Surrogate-model predictions

When vanadium on the Si site complexed with Be on the Si site in 4H-carborundum (No. 186) is calculated with ML-estimated HSE06, the binding energy (positive if they attract) (Fermi level at the valence band's top) is 0.37 eV.
We ran estimated HSE06 on the As vacancy beside Ti substituting for Al in zinc-blende AlAs (remark: shallow levels aren't counted) and found that its thermodynamic +1/0 level above the valence band is 0.93 eV.
When the As_La-Na_La complex in hexagonal La2O3 (P-3m1) is calculated with estimated HSE06, the binding energy of the pair in charge state +2 is 0.66 eV.
We ran ML-estimated HSE06 on strontium replacing a silicon atom next to a fluorine atom at an interstitial site in HfSiO4 (I41/amd) (remark: shallow levels aren't counted) and found that its ε(-2/-3) measured down from the conduction band edge is 4.14 eV.
We ran ML-estimated HSE06 on the Ag_In-Ti_In complex in bixbyite In2O3 (Ia-3) and found that its neutral binding energy is 2.09 eV.
When Ni on Al moving with a neighbouring V_Al with charge -2 in Al2O3 (corundum) is calculated with estimated r2SCAN, the kinetic barrier to long-range diffusion is 2.48 eV.
When P on the La sublattice immediately neighbouring a vacancy on the La sublattice in rhombohedral LaAlO3 (R-3c) is calculated with ML-estimated HSE06 (remark: shallow levels aren't counted), the transition level above valence band (-3/-5) is 4.6 eV.
When interstitial lutetium diffusion in Sc2O3 (Ia-3) (bixbyite, charge +1) is calculated with ML-predicted r2SCAN, the kinetic barrier to long-range diffusion is 2.05 eV.
When vanadium migration by the interstitial mechanism in GeO2 (P42/mnm) (rutile, charge +2) is calculated with estimated DFT-HSE06, the migration barrier is 1.33 eV.
When the first-neighbour pair formed by an extra F atom between lattice sites and the Si_C substitutional defect in diamond is calculated with ML-HSE06, the binding energy of the pair in charge state -1 is -0.22 eV.
We ran ML-HSE06 on Nb on Sn's site next to Nb on Sn's site in rutile SnO2 and found that its binding energy in the neutral charge state is -0.18 eV.
We ran ML-predicted HSE06 on Zn at a site normally held by Ga immediately neighbouring one Te atom in place of a host N atom in wurtzite GaN and found that its fixed-charge binding energy (q = +1) is 1.5 eV.